At the ML-r2SCAN meta-GGA level, Hf2CrIn3Pd8Rh4 in I4/mmm shows an elastic stiffness constant C11 of 262 GPa.
According to ML-r2SCAN meta-GGA, BaCaAg2O2F2 in No. 99 has an elastic stiffness constant C11 of 131 GPa.